Estimates, from a fitted model

For each compound: ML-estimated indentation hardness [GPa]; ML-estimated atomic volume [Å³/atom]
AgI₅ 0.52 39.7
EuSi₂Ga₂ (I4/mmm, No. 139) 5.5 21.1
R-3m Lu5B6Pd2 14.0 14.02
PdCoMnCr 2.49 13.35
Mo₀.₇₄W₀.₂₆ (Im3̄m, No. 229) 3.04 15.59
HfGeSe₄ 2.66 23.9
Co₀.₉₆Fe₀.₀₁₅Ni₀.₀₂₉SbS₀.₉₆₆₁O₀.₀₂₉₉ (Pbca, No. 61) 9.7 17.03
ZrB6 25.4 9.09
Tl₄InAg₃ 0.77 23.3
Pt₀.₈Rh₀.₂ 0.80 14.79
HfNi₅ 5.0 12.33
FeCuAs₂O₇ 5.8 12.21
Rb₅Al₃F₁₄ 1.37 16.36
NdCoC₂ (Amm2, No. 38) 10.6 13.03
MgSnP2 4.84 24.7
BaGa₂Ge₀.₉₂Si₀.₀₈S₆ 4.97 23.3
Ti₁.₀₂Se₀.₁S₁.₉ 1.71 19.30
TaGeC₂ 13.7 12.59
Ag₃GaN₂ 2.73 14.57
CeS6 1.81 24.4
PH₆BrO₄ 0.76 11.48
Fe₅GeTe₂ 3.60 16.09
Pt₃Si₂ 8.6 14.87
TbNd₃Cr₄B₁₆ 22.9 10.40